Surrogate-model predictions

2H-AlN, C_i interstitial beside a P atom occupying a N site by ML-estimated HSE06 => fixed-charge binding energy for P_N(0) + C_i(-1) → P_N–C_i(-1) 0.61 eV
cubic In2O3, nearest-neighbor pair of a vacancy on the In site and a Sc atom occupying an In site by estimated HSE06 => charge-conserving binding energy for Sc_In(0) + v_In(+1) → Sc_In–v_In(+1) 0.47 eV
monoclinic HfO2 (P21/c), Al at a Hf site paired with a N atom at an interstitial site by ML-predicted HSE06 => complex binding energy for total charge +2 2.76 eV
rock-salt MgO, nearest-neighbor pair of a Li atom occupying a Mg site and K in place of one Mg atom by ML-HSE06 => neutral complex dissociation energy 1.43 eV
silicon, interstitial Co next to interstitial Cr by ML-estimated HSE06 => charge-conserving binding energy for Co_i(+1) + Cr_i(+1) → Co_i–Cr_i(+2) -0.09 eV
θ-Al2O3, substitutional Cl on the O sublattice next to Y at an Al site by surrogate HSE06 => binding energy (positive if they attract) (Fermi level at mid-gap) 0.32 eV
monoclinic ZrO2, interstitial copper paired with a copper atom at an interstitial site by surrogate HSE06 => binding energy of the 0 complex 0.96 eV
bulk 2H-WS2, nearest-neighbour pair of one Mo atom in place of a host W atom and Ta occupying one W site by ML-predicted HSE06 => Fermi-level-dependent binding energy at the conduction band's bottom -0.16 eV